Rough figures, taken from calculations and perturbed at random

approximate HSE06 run on 4H-SiC in P63mc, C_Si-N_C pair finished: E_B (neutral) = 1.45 eV
approximate HSE06 run on monoclinic HfO2 in P21/c, Ta substituting for Hf beside Lu at a Hf site finished: association energy for Lu_Hf(0) + Ta_Hf(+1) → Lu_Hf–Ta_Hf(+1) = 0.29 eV
approximate HSE06 run on α-Al2O3, Ca at a site normally held by Al as a nearest neighbour of C substituting for O finished: binding energy for C_O(+2) + Ca_Al(-1) → C_O–Ca_Al(+1) = 2.76 eV
approximate HSE06 run on wurtzite GaN, Cd_Ga substitution next to F in place of one N atom finished: energy released by the reaction Cd_Ga(-1) + F_N(+2) → Cd_Ga–F_N(+1) = 1.21 eV
approximate HSE06 run on wurtzite AlN in P63mc, Zr substituting for Al paired with one C atom in place of a host N atom at nearest-neighbour distance finished: defect-pair binding energy for C_N(-1) + Zr_Al(+1) → C_N–Zr_Al(0) = 0.82 eV
approximate HSE06 run on Hf0.5Zr0.5O2 in hafnia's polar orthorhombic form, with Hf and Zr in alternate (001) planes, nearest-neighbour configuration of Mg at a site normally held by Hf and the Ta-on-Hf substitution finished: binding energy (positive if they attract) (Fermi level at mid-gap) = 0.24 eV
approximate HSE06 run on tungstenite (WS2) in P63/mmc, 1NN complex of a vacancy on the W sublattice with a single C atom replacing S finished: binding energy (positive if they attract) (C_S(0) + v_W(-1) → C_S–v_W(-1)) = 1.24 eV
approximate HSE06 run on wurtzite ZnO in P63mc, nearest-neighbor pair of a V_O vacancy and sodium substituting for zinc (remark: a level of Na_Zn may be missing) finished: defect-pair binding energy for Na_Zn(-1) + v_O(0) → Na_Zn–v_O(-1) = 0.3 eV
approximate HSE06 run on beta-Ga2O3 in C2/m, Ca on the Ga sublattice and the Fe_Ga substitutional defect on neighbouring sites finished: fixed-charge binding energy for Ca_Ga(-1) + Fe_Ga(0) → Ca_Ga–Fe_Ga(-1) = -0.11 eV
approximate HSE06 run on monoclinic ZrO2, Si replacing a Zr atom next to a H interstitial finished: binding energy of the +1 complex = 0.68 eV
approximate HSE06 run on zinc-blende SiGe in F-43m, P on Si's site next to a vacancy of Si, an ordered alloy (remark: P_Si–v_Si can rearrange into a lower defect; P_Si(+1) can rearrange into a lower defect) finished: binding energy (positive if they attract) (P_Si(+1) + v_Si(-1) → P_Si–v_Si(0)) = 0.51 eV
approximate HSE06 run on zinc-blende InP in F-43m, complex of Zn at a site normally held by In and Sn on the In sublattice at nearest-neighbour separation finished: defect-pair binding energy for Sn_In(+1) + Zn_In(-1) → Sn_In–Zn_In(0) = 0.97 eV